Values estimated by a neural network for materials that may not exist.

ML-r2SCAN on a learned potential's paths run on MnPd₂Ag intermetallic in I4/mmm, migration of the palladium vacancy, path: the easiest finished: diffusion energy barrier = 1.2 eV
ML-r2SCAN+rVV10 run on GaGeTe(0001) slab in R3̄m finished: valence band maximum below the vacuum level = 5.0 eV
ML-r2SCAN+rVV10 with HSE06 band edges run on 1L-HfS₂ on a Cu₃Au(111) electrode (remark: this method failed a lab check) finished: n-type SBH = 0.3 eV
ML-r2SCAN+rVV10 run on fluorite-type PrH₂(111)/cubic SrO(100) (remark: this method failed a lab check) finished: work of separation (WoS) = 0.6 J/m²
ML-r2SCAN+rVV10 run on 1L-MoSe₂ on a Ta₂Se electrode finished: unrelaxed work of adhesion = 0.3 J/m²
ML-r2SCAN run on Mg3PdO2(GaO3)2 in P4/nmm, at 300 K finished: lattice contribution to thermal conductivity in the isotopically pure limit = 23 W/(m K)
ML-r2SCAN run on manganese ruthenium silicide (MnRu₃Si₈) in P4/mmm finished: ρ(300 K) = 34 μΩ cm
ML-r2SCAN run on scandium chromium indium nitride (Sc₄Cr₆InN₈) in P4/nmm finished: plasma energy ħω_p = 2.3 eV
ML-r2SCAN+rVV10 with HSE06 band edges run on NaTaO₃(120) (orthorhombic perovskite type)/Ag(001) interface finished: n-type SBH = 0.0 eV
ML-r2SCAN+D3 run on glassy antimony-tellurium-selenium-sulfur (14 at.% Sb, 20 at.% Te, 61 at.% Se and 5 at.% S) (remark: a learned potential made the glass) finished: estimated E_g (without band tails) = 1.1 eV
ML-r2SCAN+rVV10 run on Ba₄NSb₂ in I4/mmm finished: E_f = -1.1 eV atom⁻¹
ML-r2SCAN+rVV10 with HSE06 band edges run on fcc Ag(100) on a zinc-blende AlSb(100) substrate (remark: this method failed a lab check) finished: n-type SBH = 1.1 eV
ML-HSE06 run on C₂₆H₃₉Cl₂N₂O₄Sc(001) slab in C2, from the bulk band edges finished: valence band maximum below the vacuum level = 5.8 eV
ML-r2SCAN+U run on cesium sodium cerium bromide (Cs₂NaCeBr₆) in Fm3̄m finished: estimated energy band gap = 2.2 eV
ML-r2SCAN run on C₂GaSiV₄ in P6̄m2, Ga_Si + Si_Ga antisite pair, charge: 0 finished: energy cost of swapping two nearby atoms = -0.1 eV
ML-r2SCAN run on Ga₃Hf₂Nb₃O₁₈Zr in P1̄ finished: E_f = -3.0 eV atom⁻¹
an ML model of a learned potential run on glassy germanium-silicon-selenium (27 at.% Ge, 4 at.% Si and 69 at.% Se) finished: volumetric mass density = 3.8 g/cm3
ML-r2SCAN+U+rVV10 run on rubidium manganese palladium chloride (RbMnPdCl₆) in Cm finished: shear modulus of elasticity = 8 GPa
ML-r2SCAN run on LaNi₄Rh₃Si₁₃ in Pm3̄m finished: shear modulus of elasticity = 56 GPa
ML-r2SCAN run on Lu3AlN4 in P-43m, Al and Lu on each other's sites, charge: 0 finished: energy cost of swapping two nearby atoms = 0.4 eV
ML-r2SCAN run on Ca₂LaAl₉Pt₂ intermetallic in Cmmm finished: E_f = -0.7 eV atom⁻¹
ML-HSE06 + SOC run on junction between In₀.₁₈₇₅Al₀.₁₂₅Ga₀.₆₈₇₅As₀.₅P₀.₅ and In₀.₅Ga₀.₅As₀.₁₂₅P₀.₈₇₅ on GaAs(001) (remark: this method failed a lab check) finished: valence band lineup (In₀.₁₈₇₅Al₀.₁₂₅Ga₀.₆₈₇₅As₀.₅P₀.₅ measured from In₀.₅Ga₀.₅As₀.₁₂₅P₀.₈₇₅) = 0.1 eV
ML-r2SCAN run on Y₃ZnFe₃ intermetallic in C2/m finished: E_f = 0.0 eV atom⁻¹
ML-r2SCAN run on largely disordered Sc3V on amorphous HfO2 (remark: a learned potential made the glass) finished: unrelaxed W_sep = 4.5 J/m²